Machine-learning estimates, not calculations

compound  symmetry  system  functional  remark  result
monoclinic HfO2  P21/c  nearest-neighbor pair of a Br atom occupying an O site and substitutional Al on the Hf sublattice  ML-predicted HSE06  shallow levels aren't counted  +2/0 level relative to the VBM 1.13 eV
β-Si3N4  -  Ba on Si's site next to Be on Si's site  ML-HSE06  shallow levels aren't counted  -3/-4 thermodynamic level (from VBM) 3.9 eV
β-Ga2O3  C2/m  Ti on Ga's site next to interstitial Mn  surrogate HSE06  shallow levels aren't counted  transition level above valence band (+4/+3) 1.09 eV
alpha-quartz SiO2  P3221  interstitial F atom and S on the O sublattice side by side  surrogate HSE06  shallow levels aren't counted  +2/+1 level, VBM-referenced 0.43 eV
monoclinic ZrO2  P21/c  N_O substitution next to Se at an O site  surrogate HSE06  shallow levels aren't counted  ε(+1/-1) above the valence band maximum 2.48 eV
4H-silicon carbide  -  complex formed by the vanadium interstitial and F on the C site  estimated hybrid DFT (HSE06)  shallow levels aren't counted  (3+/2+) thermodynamic transition level above the valence band edge 0.63 eV
wurtzite ZnO  -  nearest-neighbour configuration of Ag on the Zn sublattice and the As-on-O substitution  ML-HSE06  shallow levels aren't counted  ε(0/-1) referenced to the valence band edge 1.79 eV
cubic GaAs  -  Be_Ga-Cl_i complex  ML-predicted HSE06  shallow levels aren't counted  ε(0/-1) above the valence band maximum 1.09 eV
Hf0.5Zr0.5O2 in hafnia's polar orthorhombic form, with Hf and Zr in alternate (001) planes  -  O occupying one Zr site and interstitial H side by side  ML-estimated HSE06  shallow levels aren't counted  +3/+1 level relative to the VBM 1.17 eV
wurtzite AlN  P63mc  C substituting for Al as a nearest neighbour of substitutional C on the N site  estimated HSE06  shallow levels aren't counted  ε(+1/0) above the valence band maximum 1.14 eV
diamond cubic Si  Fd-3m  substitutional Pd on the Si sublattice next to Sn on the Si site  surrogate HSE06  shallow levels aren't counted  +1/0 charge-state transition energy above the VBM 0.36 eV
hexagonal GaN  -  S_N-C_i complex  surrogate HSE06  shallow levels aren't counted  +3/+2 charge-state transition energy above the VBM 0.67 eV
crystalline InGaZnO4, with Ga and Zn ordered in rows  -  Fe substituting for Ga as a nearest neighbour of Re at a site normally held by In  estimated HSE06  shallow levels aren't counted  +1/0 level relative to the VBM 2.55 eV